| compound | space group | system | method | remark | result |
|---|---|---|---|---|---|
| Hf2PdS6 | C2/m | Cl_{S} defect | ML-r2SCAN+rVV10 with HSE06 band edges | further charges may be stable | transition level below conduction band (+1/0) 0.1 eV |
| Ca3Pt2 | P4/mbm | - | ML-r2SCAN meta-GGA | - | density 7.0 g/cm³ |